Estimates, from a fitted model

Each compound, then its ML-estimated thermal conductivity λ [W/m·K]
tantalum iron selenide (Ta$_{2}$FeSe$_{6}$) 4.0
HoSeCl [#129] 2.2
strontium arsenide (SrAs$_{2}$) 1.2
Zr0.8Sc0.2O1.926 2.6
zinc magnesium selenide (Zn$_{0.79}$Mg$_{0.21}$Se) 4.5
NbMgSeO 5.9
SiFeS$_{3}$ 3.0
barium arsenide (BaAs$_{3}$) 1.1
cesium iron oxide (CsFeO$_{2}$) 3.1
MgP$_{2}$O$_{4}$ 4.9
beryllium gallium chromium oxide (BeGa$_{1.99}$Cr$_{0.01}$O$_{4}$) 12
lithium vanadium sulfide (Li$_{3}$VS$_{4}$) 3.2
cadmium silver tin selenide (CdAg$_{2}$SnSe$_{4}$) 0.8
LiTmW$_{2}$O$_{8}$ 2.8
copper bismuth antimonide (CuBiSb) 22